# Machine-learning estimates for materials that may not exist (not first-principles results)

glassy Se₅₂Ge₂₇S₁₁Ga₁₀ | ML-r2SCAN+rVV10 (remark: a learned potential made the glass) | density 4.23 g/cm³
YGe (001) (Cmcm) on top of Ti₃SiC₂ (0001) (P6₃/mmc) | ML-r2SCAN+rVV10 (remark: this method failed a lab check) | work of separation 2.90 J/m²